Machine-learning estimates, not calculations

[surrogate r2SCAN+rVV10] Fm-3m ScB12(100) with a Fd-3m ZrW2(100) overlayer: W_sep = 6 J m-2
[surrogate r2SCAN+rVV10] F-43m BeS(111)A with a Fm-3m Tl2PtCl6(111) overlayer: W_sep = 0.7 J m-2
[surrogate r2SCAN+rVV10] Fd-3m Si(111) on R-3m Ca2PI(0001): W_sep = 0.7 J m-2
[surrogate r2SCAN+rVV10] Pnma Sr2Sn(001) with a P63/mmc Co(10-10) overlayer (remark: this method failed a lab check: work of separation): W_sep = 2 J m-2
[surrogate r2SCAN+rVV10] P4/nmm ThOSe(001) with an I-42m Cu2CdGeTe4(001) overlayer: W_sep = 0.3 J m-2
[surrogate r2SCAN+rVV10] Fm-3m Mg2Ge(110) on P212121 KAs(001): W_sep = 0.4 J m-2
[surrogate r2SCAN+rVV10] I4/mmm Ba2PbO4(001) with a P6/mmm LaCu2(10-11) overlayer (remark: this method failed a lab check: work of separation): W_sep = 2.1 J m-2
[surrogate r2SCAN+rVV10] Os(0001)/VN(001) stack (remark: this method has passed no lab check, and failed one on pairs that react): W_sep = 2.8 J m-2